formula & symmetry & case & functional & remark & result \\
\hline
film of TiC(100) (Fm-3m) on TlCl(110) (Pm-3m) & - & - & ML-r2SCAN+rVV10 with HSE06 band edges & this method failed a lab check & electron injection barrier 0.53 eV \\
V4As3 on β-Ga2O3(100) & - & - & ML-r2SCAN with HSE06 band edges & this method failed a lab check & electron injection barrier 0.64 eV \\
TaGePd2WS8 & P6_3/mmc & - & ML-r2SCAN & - & predicted bandgap energy 0.00 eV \\
t-CPPD (Ca2P2O7·2H2O) & - & - & ML-r2SCAN & - & bulk modulus K 59 GPa \\
In4Te3(010) (Pnnm)/LaLuO3(001) (Pnma) & - & - & ML-r2SCAN+rVV10 with HSE06 band edges & - & VBM of In4Te3 relative to LaLuO3 2.60 eV \\
W43Hf30La27 metallic glass & - & - & ML-r2SCAN & a learned potential made the glass & ΔE_form 0.32 eV per atom \\
film of Pt(111) (Fm-3m) on NaCl(100) (Fm-3m) & - & - & ML-r2SCAN+rVV10 with HSE06 band edges & this method failed a lab check & electron injection barrier 3.41 eV \\
crystalline TiZrN2 on amorphous Al2O3 & - & - & ML-r2SCAN & a learned potential made the glass; this method failed a lab check & effective work function (EWF) 3.21 eV \\
Fddd TiSi2(111) on Fm-3m SnF3(100) & - & - & ML-r2SCAN+rVV10 with HSE06 band edges & this method failed a lab check & electron injection barrier 1.11 eV \\
Rb4Cd2ZnO4 & Pmna & - & ML-r2SCAN+U & - & elastic shear modulus 12.5 GPa \\
Au3Pd3In2Mg12Ba & Amm2 & - & ML-r2SCAN & - & plasma energy ħω_p 4.26 eV \\
Ba2PdRh & P-3m1 & (10-10) surface & ML-r2SCAN & - & surface formation energy 0.51 J/m^2 \\